Surrogate-model predictions for materials that may not exist (not simulated directly)

crystal & theory & unrelaxed work of separation W_sep [J m-2] \\
\hline
W(110) contact to 1L InSe & ML-r2SCAN+rVV10 & 4.24 \\
NbSe2 contact to 1L SnSe2 & ML-r2SCAN+rVV10 & 0.25 \\
Mo(100) contact to 1L WSe2 & ML-r2SCAN+rVV10 & 1.53 \\
monolayer SnS on 1T-TaS2 & ML-r2SCAN+rVV10 & 0.38 \\
ZrTe2 contact to 1L ZrSe2 & ML-r2SCAN+rVV10 & 0.25 \\
NiAl(110) contact to 1L MoSi2N4 & ML-r2SCAN+rVV10 & 0.33 \\
Re(10-10) contact to 1L ZrS3 & ML-r2SCAN+rVV10 & 4.91 \\
AuAl2(111) contact to 1L WSi2N4 & ML-r2SCAN+rVV10 & 0.30 \\
monolayer PtSe2 on Td-MoTe2 & ML-r2SCAN+rVV10 & 0.28 \\
monolayer h-BN on Ru(10-10) & ML-r2SCAN+rVV10 & 0.74 \\
monolayer ZrS2 on Rh(110) & ML-r2SCAN+rVV10 & 2.37 \\
CoSi2(110) contact to 1L antimonene & ML-r2SCAN+rVV10 & 1.36 \\